Properties predicted by machine learning for real and hypothetical materials (not simulated directly)

| crystal | space group | functional | volume [Å^3/atom] |
|---|---|---|---|
| LiCdAl3As4 | P-43m | ML-r²SCAN | 22.6 |
| FeLa4AlNb6O24 | P-1 | ML-r²SCAN | 13.0 |
| RbSnPt2Al2 | P-3m1 | ML-r²SCAN | 23.4 |
| Sc4SnGe4Ir4Pt3 | Im-3m | ML-r²SCAN | 16.4 |
| Zr2TiO3 | P-6 | ML-r²SCAN | 12.1 |
| K2Fe6Ni4F29 | P3 | ML-r2SCAN+U | 13.3 |
| Na3Ni2AuZn3 | P-62m | ML-r²SCAN | 17.4 |
| YHfAgAu | F-43m | ML-r²SCAN | 21.3 |